Output of a DFT surrogate for materials that may not exist:

Q: What does ML-r2SCAN with HSE06 band edges give for ScAg4 on Si(110) (remark: this method failed a lab check)?
A: The electron barrier height is 0.38 eV.

Task: estimate the ML-r2SCAN with HSE06 band edges result for the Er₅Si₃/BAs(001) interface (remark: this method failed a lab check; 4f levels left out).
Answer: electron barrier height 1.02 eV

Task: estimate the ML-r2SCAN with HSE06 band edges result for the ScIr/β-Ga₂O₃(100) interface (remark: this method failed a lab check).
Answer: electron barrier height 0.08 eV

Task: estimate the ML-r2SCAN with HSE06 band edges result for the YPt₂/α-Ga₂O₃(0001) interface (remark: this method failed a lab check).
Answer: electron barrier height 0.35 eV

Q: What does ML-r2SCAN with HSE06 band edges give for Zr2Cu on InGaAs2(110) (remark: this method failed a lab check)?
A: The electron barrier height is -0.13 eV.

Task: estimate the ML-r2SCAN with HSE06 band edges result for Mo2C on BP(001) (remark: this method failed a lab check).
Answer: electron barrier height 1.17 eV

Task: estimate the ML-r2SCAN with HSE06 band edges result for the LaPt₅/InAs(100) interface (remark: this method failed a lab check).
Answer: electron barrier height -0.40 eV

Task: estimate the ML-r2SCAN with HSE06 band edges result for the Ta₃Sb/Ge(111) interface (remark: this method failed a lab check).
Answer: electron barrier height 0.58 eV

Q: What does ML-r2SCAN with HSE06 band edges give for the Sc₃In/SiGe(110) interface (remark: this method failed a lab check)?
A: The electron barrier height is 0.49 eV.

Q: What does ML-r2SCAN with HSE06 band edges give for the V₃Pd/4H-SiC(0001̄) interface (remark: this method failed a lab check)?
A: The electron barrier height is 1.23 eV.

Q: What does ML-r2SCAN with HSE06 band edges give for the Sm/AlN(101̄0) interface (remark: this method failed a lab check; 4f levels left out)?
A: The electron barrier height is 2.30 eV.

Q: What does ML-r2SCAN with HSE06 band edges give for the ScPt₃/β-Ga₂O₃(001) interface (remark: this method failed a lab check)?
A: The electron barrier height is 0.26 eV.

Q: What does ML-r2SCAN with HSE06 band edges give for the La₂Ni₃/α-Ga₂O₃(0001) interface (remark: this method failed a lab check)?
A: The electron barrier height is 0.05 eV.

Task: estimate the ML-r2SCAN with HSE06 band edges result for the Hf₅Ga₃/H-terminated diamond(110) interface (remark: this method failed a lab check).
Answer: electron barrier height 4.91 eV

Task: estimate the ML-r2SCAN with HSE06 band edges result for the Nb₅Sb₄/AlGaN₂(101̄0) interface (remark: this method failed a lab check).
Answer: electron barrier height 1.74 eV

Task: estimate the ML-r2SCAN with HSE06 band edges result for the ErS/Ge(110) interface (remark: this method failed a lab check; 4f levels left out).
Answer: electron barrier height 0.77 eV